CdS(10-10) with an YCu5 overlayer by ML-r2SCAN with HSE06 band edges (remark: this method failed a lab check) -> p-SBH 2.21 eV
AlP(110) with a LaIr5 overlayer by ML-r2SCAN with HSE06 band edges (remark: this method failed a lab check) -> p-SBH 1.61 eV
TaC on GaN(10-10) by ML-r2SCAN with HSE06 band edges (remark: this method failed a lab check) -> p-SBH 2.48 eV
6H-SiC(0001) with a TiPdGe overlayer by ML-r2SCAN with HSE06 band edges (remark: this method failed a lab check) -> p-SBH 1.96 eV